Calculated results with some random noise added

Compound & Space group & Case & Functional & Remark & Result \\
\hline
HfZrO4 & Pc & one Ta atom in place of a host Hf atom and F occupying one O site side by side, an ordered alloy & approximate HSE06 & F_O–Ta_Hf(-6) may not be converged; some electrons of F_O–Ta_Hf(-6) may be the host's own & (-2/-6) level measured from the valence band maximum 5.25 eV \\
rutile SnO2 & - & nearest-neighbor pair of substitutional Al on the Sn sublattice and Al replacing a Sn atom & approximate HSE06 & - & transition level above valence band (0/-1) 0.91 eV \\
wurtzite AlN & P63mc & S_N-S_N complex & approximate HSE06 & - & 0/-1 level relative to the VBM 5.36 eV \\
wurtzite GaN & - & Si on Ga's site next to Sn on Ga's site & approximate HSE06 & at or just beyond a band edge in HSE06 & thermodynamic +2/0 level above the valence band 2.79 eV \\
hafnon (HfSiO4) & - & nearest-neighbour pair of substitutional N on the O site and the N_O substitutional defect & approximate HSE06 & - & +2/+1 ionization level above the VBM 1.89 eV \\
rhombohedral perovskite LaAlO3 & - & complex of substitutional Hf on the Al sublattice and a vacancy on the O site & approximate HSE06 & - & transition level above valence band (+2/+1) 3.27 eV \\
monoclinic HfO2 & P21/c & substitutional Zr on the Hf site adjacent to interstitial Cu & approximate HSE06 & - & (+2/+1) level measured from the valence band maximum 2.4 eV \\
4H-SiC & - & nearest-neighbor pair of a Si_C substitution and Si at a C site & approximate HSE06 & - & location of ε(+2/+1) above the valence band edge 0.85 eV \\
sapphire (Al2O3) & - & H_i interstitial next to an O interstitial & approximate HSE06 & the host may rearrange around H_i–O_i(-3) & -1/-3 charge-state transition energy above the VBM 6.52 eV \\
bixbyite In2O3 & Ia-3 & Hf on In's site next to interstitial O & approximate HSE06 & - & thermodynamic charge transition level (+2/+1) from the valence band 0.02 eV \\
hexagonal La2O3 & - & Hf on La's site next to Hf on La's site & approximate HSE06 & - & energy of the +2/0 transition above the valence band top 5.06 eV \\
CaF2 & Fm-3m & Y in place of one Ca atom beside an Y atom occupying a Ca site & approximate HSE06 & the host may rearrange around Y_Ca–Y_Ca(0) & ε(+2/0) above the valence band maximum 7.53 eV \\
germanium & - & substitutional Ga on the Ge site directly beside the Ga-on-Ge substitution & approximate HSE06 & Ga_Ge–Ga_Ge(-1) may not be converged & (-1/-2) level measured from the valence band maximum 0.54 eV \\
SiGe, ordered as zinc blende (the real alloy is random) & - & vacancy on the Si sublattice with one P atom in place of a host Si atom as its nearest neighbour & approximate HSE06 & P_Si–v_Si(-1) can rearrange into a lower defect; P_Si–v_Si can rearrange into a lower defect & transition level above valence band (0/-1) 0.4 eV \\
baddeleyite (ZrO2) & - & substitutional nitrogen on the oxygen sublattice beside a Hf_Zr substitution & approximate HSE06 & - & transition level above valence band (+2/-1) 1.43 eV \\
beta-Si3N4 & - & C atom occupying a Si site & approximate HSE06 & - & ε(+1/0) referenced to the valence band edge 0.16 eV \\